A fitted model's guesses

Ag6HfSc5 [Immm, #71]; ML-r²SCAN; colour CIELAB (L*): 69
ZnTa3Mg4 [P4/mmm, #123]; ML-r²SCAN; colour CIELAB (L*): 83
Ag9Zr2 [P-3m1, #164]; ML-r²SCAN; colour CIELAB (L*): 80
Tm24Ga7BRh4 [P-62m, #189]; ML-r²SCAN; colour CIELAB (L*): 78
Pt2Pd3SnMn4Yb9 [I4/mmm, #139]; ML-r²SCAN; colour CIELAB (L*): 79
Pt6Ba2SiB [R-3m, #166]; ML-r²SCAN; colour CIELAB (L*): 77
ZnPd2Al2 [Cmmm]; ML-r²SCAN; colour CIELAB (L*): 77
AlNi2Ti3 [Fd-3m, #227]; ML-r²SCAN; colour CIELAB (L*): 79
PtY2CaSr [P-4m2, #115]; ML-r²SCAN; colour CIELAB (L*): 79
Ba2Rh2In3 [C2/m]; ML-r²SCAN; colour CIELAB (L*): 75
Al2Fe2AsPt4Se [P4/nmm, #129]; ML-r²SCAN; colour CIELAB (L*): 78
AlPd4Pt5 [P4/mmm, #123]; ML-r²SCAN; colour CIELAB (L*): 87
Zn2PdCu [I-4m2, #119]; ML-r²SCAN; colour CIELAB (L*): 87
Nb3Ti3Ge2O [C2, #5]; ML-r²SCAN; colour CIELAB (L*): 79
MgZn2Si2 [I4/mmm]; ML-r²SCAN; colour CIELAB (L*): 79
Sn2AgBa5 [I4/mcm, #140]; ML-r²SCAN; colour CIELAB (L*): 72
Ni2Ge9Pd10Au18 [P6/mmm]; ML-r²SCAN; colour CIELAB (L*): 81
AuRh5Zr6 [Immm, #71]; ML-r²SCAN; colour CIELAB (L*): 72
Ir3Al10TiNp3 [Pnma, #62]; ML-r²SCAN; colour CIELAB (L*): 77
IrZr2As [P21/m, #11]; ML-r²SCAN; colour CIELAB (L*): 73
NiMg2P [Amm2, #38]; ML-r²SCAN; colour CIELAB (L*): 75
Sc2Ag5Sb [Pbam]; ML-r²SCAN; colour CIELAB (L*): 77
C8Ir2Ga [Cm, #8]; ML-r²SCAN; colour CIELAB (L*): 64
AlCoSi [Fdd2, #43]; ML-r²SCAN; colour CIELAB (L*): 73
Hf2Pt3 [C2/m]; ML-r²SCAN; colour CIELAB (L*): 70
Co15W4 [P63/m, #176]; ML-r²SCAN; colour CIELAB (L*): 83
Au4SnV3Al42 [I41/amd, #141]; ML-r²SCAN; colour CIELAB (L*): 88
CoScTi2 [P4/mmm, #123]; ML-r²SCAN; colour CIELAB (L*): 76
RuNiV6 [Pm-3, #200]; ML-r²SCAN; colour CIELAB (L*): 86
Ga2Ti3Si [R-3m]; ML-r²SCAN; colour CIELAB (L*): 76
Cr3Ge [Pm-3m, #221]; ML-r²SCAN; colour CIELAB (L*): 78
Pd8Ni9Al2Mn4 [Cmcm, #63]; ML-r²SCAN; colour CIELAB (L*): 81